Machine-learning estimates, not calculations

Pm-3m LaMg(110) on F-43m ZnS(110) by ML-estimated r2SCAN+rVV10 (remark: this method failed a lab check: work of separation) -> W_sep 1.78 J m⁻²
cubic CaO (100) on top of trigonal GeO2 (01-11) by ML-estimated r2SCAN+rVV10 -> W_sep 1.29 J m⁻²
Fm-3m PrH2(110) on P63/m Nb3Se4(10-10) by ML-estimated r2SCAN+rVV10 -> W_sep 1.42 J m⁻²
MAX-phase Ti2GaN (0001) on top of orthorhombic Nb3B4 (001) by ML-estimated r2SCAN+rVV10 -> W_sep 4.34 J m⁻²